Estimates for ideal, clean interfaces

ML-r2SCAN+rVV10 run on BeS(111)B (F4̄3m) on RbHoO₂(0001) (R3̄m) finished: work of separation = 0.4 J/m²